| compound | space group | theory | resistivity at 300 K [μΩ cm] |
|---|---|---|---|
| Y<sub>3</sub>As<sub>2</sub>Se | Immm, #71 | ML-r2SCAN | 17 |
| KIr<sub>2</sub>Si<sub>2</sub> | I4/mmm, #139 | ML-r2SCAN | 18 |
| TaAu3Ga7 | R-3c | ML-r2SCAN | 39 |
| TiNbPt<sub>2</sub> | Cmmm, #65 | ML-PBEsol | 12 |
| Mo2AlC | R3m | ML-r2SCAN | 17 |
| Zr3MnIr2 | P4/mmm | ML-r2SCAN | 30 |
| Cr<sub>8</sub>N | Fm-3m, #225 | ML-PBEsol | 85 |
| Sc4PtO | I41md | ML-r2SCAN | 116 |
| Ba<sub>6</sub>Mg<sub>23</sub> | Fm-3m, #225 | ML-r2SCAN | 95 |
| CuMo<sub>3</sub> | P2/m, #10 | ML-PBEsol with spin–orbit coupling | 13 |
| Cu<sub>24</sub>Al<sub>7</sub>Sn | Fm-3m, #225 | ML-r2SCAN | 6 |
| Nb3Mn8In | Cm | ML-r2SCAN | 147 |
| Co<sub>2</sub>SbTe<sub>2</sub> | P6<sub>3</sub>/mmc, #194 | ML-PBEsol with spin–orbit coupling | 27 |
| CuSc<sub>2</sub>Se<sub>4</sub> | Fd-3m, #227 | ML-PBEsol | 58 |
| LaTa<sub>2</sub>Co<sub>9</sub> | R-3m, #166 | ML-r2SCAN | 91 |
| SrYPt<sub>2</sub> | P4/mmm, #123 | ML-r2SCAN | 10 |
| Co2ZnAl3 | P4/mmm | ML-r2SCAN | 9 |
| Na3Ag2 | P42/mnm | ML-r2SCAN | 15 |
| HoTiSe<sub>4</sub> | P6/mmm, #191 | ML-r2SCAN | 65 |
| Zr<sub>4</sub>Zn<sub>2</sub>P<sub>2</sub>Pd | P-4m2, #115 | ML-r2SCAN | 61 |
| RbAgSnBiP | P6<sub>3</sub>/mmc, #194 | ML-r2SCAN | 62 |
| Sc<sub>15</sub>As<sub>2</sub>Au<sub>3</sub>C<sub>3</sub>N<sub>2</sub> | I4/mmm, #139 | ML-r2SCAN | 94 |
| Nb<sub>28</sub>Fe<sub>2</sub>NiIr | P4/mmm, #123 | ML-PBEsol | 30 |
| Nb<sub>3</sub>Al<sub>5</sub>Co<sub>4</sub>Ni<sub>3</sub>Ir | F-43m, #216 | ML-r2SCAN | 71 |
| CaPd<sub>4</sub>Sn<sub>12</sub> | P-3, #147 | ML-r2SCAN | 56 |
| Sr4Ag3In | Pmm2 | ML-r2SCAN | 39 |
| Y3Ti6Si3N14 | Cm | ML-PBEsol | 74 |
| BeNiGa | F-43m, #216 | ML-r2SCAN | 8 |
| PrAlInGe<sub>4</sub> | P3m1, #156 | ML-r2SCAN | 39 |
| V<sub>6</sub>ReNi | Pm-3, #200 | ML-r2SCAN | 39 |
| CoTa<sub>3</sub>S<sub>6</sub> | P6<sub>3</sub>22, #182 | ML-PBEsol | 83 |
| Te<sub>2</sub>GaSe<sub>4</sub> | R-3m, #166 | ML-PBEsol with spin–orbit coupling | 96 |